Output of a DFT surrogate (not first-principles results):

ML-DFT-r2SCAN predicts that a (0001)-oriented surface of PrRhS$_{3}$ in R-3 (remark: 4f levels left out) has an ionization potential of 5.1 eV.
ML-DFT-r2SCAN gives a (11-20)-oriented surface of SrCaMgP$_{2}$ in P3m1 an ionization potential of 3.9 eV.
ML-DFT-r2SCAN predicts that the (0001) surface of RbMnOsO6 in P312 has an ionization potential of 3.5 eV.
ML-DFT-r2SCAN predicts that a (10-12)-oriented surface of KAl$_{3}$SnP$_{4}$ in P6$_{3}$mc has an ionization potential of 4.4 eV.